Rough figures, taken from calculations and perturbed at random

Q: What does approximate HSE06 give for a Ta atom occupying a Hf site next to an Y_Hf substitution in polar orthorhombic HfO2?
A: The binding energy with the Fermi level at mid-gap is 0.54 eV.

Task: estimate the approximate HSE06 result for a complex of O at a S site and Ta replacing a Mo atom in 2H-MoS2.
Answer: binding energy (positive if they attract) (O_S(0) + Ta_Mo(-1) → O_S–Ta_Mo(-1)) 0.43 eV

Q: What does approximate HSE06 give for the F_O-V_La complex in rhombohedral LaAlO3?
A: The charge-neutral pair binding energy is 5.43 eV.

Q: What does approximate HSE06 give for a nearest-neighbor pair of Mg on the Si site and Mg in place of one Si atom in 4H-SiC in P63mc (remark: Mg_Si–Mg_Si can rearrange into a lower defect)?
A: The +1/0 charge-state transition energy above the VBM is -0.32 eV.

Q: What does approximate HSE06 give for interstitial Na [+1] in ZnS in F-43m (zinc-blende)?
A: The migration barrier (in all three dimensions) is 1.21 eV.

Q: What does approximate HSE06 give for the first-neighbour pair formed by C occupying one O site and Ca on the Ga sublattice in β-Ga2O3?
A: The transition level for 0/-2 relative to the VBM is 3.78 eV.

Q: What does approximate HSE06 give for the nearest-neighbour configuration of C occupying one O site and Li at an interstitial site in α-quartz SiO2?
A: The pair binding energy for a Fermi level at mid-gap is 0.62 eV.

Task: estimate the approximate HSE06 result for H interstitial with charge -1 in Y2O3 (bixbyite) (remark: The lowest form's or the saddle's largest moves, in the smaller cell and then in HSE06, add up to over 0.8 Å, so HSE06's value is less sure).
Answer: hopping barrier for long-range diffusion (in all three dimensions) 1.69 eV

Task: estimate the approximate HSE06 result for P substituting for Si beside B in place of one Si atom in silicon.
Answer: binding energy in the neutral charge state 1.41 eV

Task: estimate the approximate r2SCAN result for the Si interstitial carrying total charge 0 in BN in F-43m (zinc-blende) (remark: At the highest saddle the closed shell isn't the lowest electronic state).
Answer: rate-limiting migration barrier (in all three dimensions) 5.32 eV

Task: estimate the approximate HSE06 result for a single Be atom replacing Al with one B atom in place of a host Al atom as its nearest neighbour in 2H-AlN.
Answer: binding energy in the neutral charge state 0.71 eV

Q: What does approximate HSE06 give for a V_Zr vacancy paired with a hydrogen atom at an interstitial site in monoclinic ZrO2 (remark: the host may rearrange around v_Zr–H_i(0); the host may rearrange around v_Zr(0); v_Zr can rearrange into a lower defect)?
A: The charge-neutral pair binding energy is 4.51 eV.

Q: What does approximate HSE06 give for Cu at an interstitial site and Zn at a site normally held by Al on neighbouring sites in α-Al2O3 (remark: Zn_Al–Cu_i(+2) can rearrange into a lower defect; Zn_Al–Cu_i can rearrange into a lower defect)?
A: The (+2/+1) level measured from the valence band maximum is 1.05 eV.

Q: What does approximate HSE06 give for a Si atom occupying a Ga site beside Li replacing a Ga atom in wurtzite GaN?
A: The binding energy (positive if they attract) (Li_Ga(0) + Si_Ga(+1) → Li_Ga–Si_Ga(+1)) is 0.05 eV.

Q: What does approximate HSE06 give for mobile interstitial Br carrying total charge -1 in HfZrO4 in Pc (ordered ferroelectric) (remark: In r2SCAN a form with the displaced host atom further from the guest, or the host further rearranged, lies up to 0.6 eV below the lowest compact form)?
A: The long-range migration barrier (along [1 0 0]) is 1.68 eV.

Task: estimate the approximate HSE06 result for a vacancy on the calcium site next to a V_F vacancy in fluorite CaF2.
Answer: binding energy (positive if they attract) (v_Ca(-2) + v_F(+1) → v_Ca–v_F(-1)) 1.31 eV

Task: estimate the approximate HSE06 result for substitutional S on the C site in the first coordination shell of the C interstitial in cubic diamond (C) (remark: the host may rearrange around S_C–C_i(0); the host may rearrange around S_C–C_i(-1)).
Answer: transition level above valence band (0/-1) 4.34 eV

Q: What does approximate HSE06 give for Mg on Ga's site next to N on As's site in zinc-blende GaAs?
A: The binding energy (positive if they attract) (between neutral defects) is 1.41 eV.

Q: What does approximate HSE06 give for a Sb_Ge substitution paired with a missing germanium atom in germanium?
A: The energy gain upon Sb_Ge(+1) + v_Ge(-4) → Sb_Ge–v_Ge(-3) is 1.31 eV.

Task: estimate the approximate HSE06 result for Si at a La site beside substitutional N on the O sublattice in hexagonal La2O3 in P-3m1.
Answer: equilibrium binding energy at the conduction band's bottom 0.17 eV

Task: estimate the approximate HSE06 result for the 1NN complex of one N atom in place of a host O atom with C on the O sublattice in bixbyite In2O3 (remark: C_O–N_O(+5) may not be converged).
Answer: ε(+5/+3) above the valence band maximum 1.1 eV

Q: What does approximate HSE06 give for a complex of the O-on-N substitution and the B_Si substitutional defect at nearest-neighbour separation in Si2N2O in Cmc21?
A: The energy of the 0/-2 transition below the conduction band bottom is 0.28 eV.

Q: What does approximate HSE06 give for O vacancy in hexagonal GeO2 (remark: at or just beyond a band edge in HSE06)?
A: The ε(0/-1) − E_V is 5.75 eV.

Q: What does approximate HSE06 give for Hf on In's site next to Li on Zn's site in crystalline InGaZnO4, with Ga and Zn ordered in rows?
A: The +2/+1 thermodynamic level below the CBM is 3.2 eV.

Task: estimate the approximate HSE06 result for a Sn vacancy beside Ta replacing a Sn atom in rutile SnO2 in P42/mnm (remark: Ta_Sn–v_Sn can rearrange into a lower defect).
Answer: ε(-2/-3) − E_V 2.26 eV

Task: estimate the approximate HSE06 result for a missing Te atom beside a N atom occupying a Te site in zinc-blende ZnTe (remark: the host may rearrange around N_Te–v_Te(-1); N_Te–v_Te can rearrange into a lower defect; v_Te can rearrange into a lower defect).
Answer: reaction energy gain for N_Te(-1) + v_Te(0) → N_Te–v_Te(-1) 0.59 eV

Q: What does approximate HSE06 give for one H atom in an interstitial position in the first coordination shell of an interstitial H atom in bulk 2H-WSe2?
A: The binding energy with pair and constituents neutral is 2.17 eV.

Q: What does approximate r2SCAN give for mobile interstitial Na in the +1 charge state in BeO (wurtzite)?
A: The migration barrier (within the (0 0 1) plane) is 0.92 eV.

Q: What does approximate HSE06 give for the V_S-V_W pair in tungstenite (WS2) in P63/mmc (remark: a lower state of v_S–v_W(-1) may be missing)?
A: The binding energy of the pair in charge state -1 is 1.61 eV.

Task: estimate the approximate HSE06 result for the 1NN complex of Sn occupying one Zn site with Cl on the O sublattice in wurtzite ZnO.
Answer: binding energy of the neutral pair -0.29 eV

Q: What does approximate HSE06 give for Al substituting for Ti next to F on the O site in anatase TiO2?
A: The transition level above valence band (+1/0) is 1.12 eV.

Task: estimate the approximate r2SCAN result for C_O bound to a nearest-neighbour O vacancy [-2] in MgO (rock-salt).
Answer: rate-limiting migration barrier (in all three dimensions) 4.67 eV